Compound & Space group & System & Theory & Remark & Trap level E$_t$ − E$_v$ (+/0) [eV] \\
\hline
magnesia (MgO) & Fm$\bar{3}$m & Li$_{i}$ & ML-hybrid DFT (HSE06) & further charges may be stable & 6.60 \\
majindeite (Mg$_2$Mo$_3$O$_8$) & - & F$_{O}$ & ML-hybrid DFT (HSE06) & further charges may be stable & 1.91 \\